BaIn7Tc6O24 (P1) was studied in ML-r²SCAN, where its predicted least direct gap slope with log volume equals 0.17 eV.
Within ML-r2SCAN+U, Pb2V5O12 (P2/c) is found to have a predicted least direct gap slope with log volume of 1.38 eV.
Within ML-r2SCAN+U, Ca2FeAl2HGe4BO16 (P-1) is found to have a predicted least direct gap slope with log volume of -1.23 eV.
Within ML-r2SCAN+rVV10, AgGa7In2Se12 (P212121) is found to have a predicted least direct gap slope with log volume of -0.27 eV.
Within ML-r²SCAN, K2H6SO10Se (C2/c) is found to have a predicted least direct gap slope with log volume of -2.00 eV.
Within ML-r²SCAN, Ga2La2BaO7 (P1) is found to have a predicted least direct gap slope with log volume of -4.32 eV.
Y6AlSiAgIr3O19 (P21) was studied in ML-r²SCAN, where its predicted least direct gap slope with log volume equals 0.23 eV.
Within ML-r2SCAN+rVV10, AgScTe2 (P3m1) is found to have a predicted least direct gap slope with log volume of 1.03 eV.
MoVSrO6 (P1) was studied in ML-r2SCAN+U, where its predicted least direct gap slope with log volume equals 1.28 eV.
Within ML-r2SCAN+U, Mo2MnCaO6 (P-421c) is found to have a predicted least direct gap slope with log volume of 2.46 eV.
Within ML-r²SCAN, Li3NaK3SbO6 (P-1) is found to have a predicted least direct gap slope with log volume of -6.28 eV.
TaMn5N4F2 (Amm2) was studied in ML-r²SCAN, where its predicted least direct gap slope with log volume equals 2.01 eV.
AgYSiS4 (P21/m) was studied in ML-r2SCAN+rVV10, where its predicted least direct gap slope with log volume equals 1.47 eV.
Within ML-r2SCAN+rVV10, (IO2)RuF6 (P2/c) is found to have a predicted least direct gap slope with log volume of 0.20 eV.
Ga3AsTe3 (Pmn21) was studied in ML-r²SCAN, where its predicted least direct gap slope with log volume equals -2.11 eV.
Within ML-r²SCAN, HfBaSi2O7 (Cmcm) is found to have a predicted least direct gap slope with log volume of -4.04 eV.
HfNi3O5 (Cmcm) was studied in ML-r2SCAN+U, where its predicted least direct gap slope with log volume equals 0.96 eV.
Ba5AlIr2O11 (Pnma) was studied in ML-r²SCAN, where its predicted least direct gap slope with log volume equals 0.19 eV.
BaGeSe3 (C2/m) was studied in ML-r2SCAN+rVV10, where its predicted least direct gap slope with log volume equals 2.01 eV.
Within ML-r2SCAN+rVV10, RbGeBr3 (Pna21) is found to have a predicted least direct gap slope with log volume of 5.38 eV.
AlBeNa3Si2O8 (P21212) was studied in ML-r²SCAN, where its predicted least direct gap slope with log volume equals -5.13 eV.
MnSr2SeS2O9 (P2) was studied in ML-r2SCAN+U, where its predicted least direct gap slope with log volume equals 0.58 eV.
Ga15In12Al5O48 (P1) was studied in ML-r²SCAN, where its predicted least direct gap slope with log volume equals -7.14 eV.
Within ML-r²SCAN, Y3ScO3S3 (P31c) is found to have a predicted least direct gap slope with log volume of -0.02 eV.